| compound | symmetry | case | functional | remark | result |
|---|---|---|---|---|---|
| V$_{12}$In$_{2}$GaSn$_{3}$N$_{6}$ | P4mm | V and Sn on each other's sites, charge: 0 | ML-r2SCAN | - | antisite pair formation energy (nearby sites) 2.44 eV |
| melt-quenched amorphous Ga$_{19.2}$Ge$_{15.2}$In$_{2.6}$O$_{63}$ | - | - | ML-r²SCAN+rVV10 | a learned potential made the glass | E-modulus 91 GPa |
| CaHfO$_{3}$ | Pnma | point defect Ni$_\text{i}$ | an ML model of the study of a defect (r²SCAN, against HSE06's band edges) | further charges may be stable | defect formation energy at mid-gap under the most favorable growth conditions 3.05 eV |
| SrSn$_{2}$As$_{2}$(0001)/Ba$_{2}$ZrO$_{4}$(001) stack | - | - | ML-r²SCAN+rVV10 | this method failed a lab check | ideal work of separation 0.33 J/m^2 |
| Ra2Ca3B3O9F | R3m | - | ML-r2SCAN | - | electron effective mass 0.52 mₑ |
| Pt$_{3}$AsS$_{2}$ | Cmcm | - | ML-r2SCAN | - | ΔE$_{f}$ -0.33 eV/atom |
| BaCu$_{2}$MnS$_{4}$ | I222 | - | ML-HSE06 | - | estimated band gap 0.03 eV |
| melt-quenched amorphous B$_{31.6}$La$_{8.4}$O$_{60}$ | - | - | ML-r2SCAN | a learned potential made the glass | ε(0) 8.3 |
| Na$_{2}$(O$_{2}$)F | C2/m | - | ML-r2SCAN | - | effective mass (holes) 7.5 mₑ |
| amorphous Si84Sr16 oxynitride with 5% N | - | - | ML-r2SCAN | a learned potential made the glass | energy of formation -2.86 eV/atom |
| GaAs0.6875P0.3125/In0.375Al0.375Ga0.25P on InAs0.6875P0.3125(001) | - | - | ML-HSE06+SOC | this method failed a lab check | conduction band offset (In$_{0.375}$Al$_{0.375}$Ga$_{0.25}$P relative to GaAs$_{0.6875}$P$_{0.3125}$) 0.32 eV |
| LiAsSe$_{2}$ | Cc | - | ML-r2SCAN | - | static relative permittivity 17.6 |
| Pb$_{0.5}$Sr$_{0.5}$TiO$_{3}$/LaSc$_{0.75}$Ga$_{0.25}$O$_{3}$ heterojunction, strained to SrZr$_{0.25}$Hf$_{0.75}$O$_{3}$ (001) | - | - | an ML model of a dielectric-dependent hybrid+SOC | this method failed a lab check | conduction band offset (LaGa$_{0.25}$Sc$_{0.75}$O$_{3}$ relative to Sr$_{0.5}$Pb$_{0.5}$TiO$_{3}$) 2.78 eV |
| melt-quenched amorphous Ga$_{20.5}$In$_{11.7}$Zn$_{9.6}$O$_{58.1}$ | - | - | ML-r²SCAN+rVV10 | a learned potential made the glass | formation energy E$_{f}$ -1.85 eV/atom |
| HfCu$_{8}$In$_{3}$ | R3m | (02$\bar{2}$1) surface plane | ML-r²SCAN+rVV10 | - | surface energy 1.70 J/m^2 |
| ScNi on top of GaSb(110) | - | - | ML-r²SCAN with HSE06 band edges | this method failed a lab check | n-type Schottky barrier height 0.17 eV |